Neural-network predictions for possibly hypothetical materials:

Task: estimate the ML-r2SCAN+U shifted to the HSE06 gap result for VTa₆K₂F₁₈ (R3̄, rhombohedral).
Answer: efficiency of an ideal solar cell 0.5 μm thick by direct absorption 14 %

Task: estimate the ML-r2SCAN+rVV10 shifted to the HSE06 gap result for RbNaLa2Br8 (P2/m).
Answer: efficiency of an ideal solar cell 0.5 μm thick by direct absorption 0 %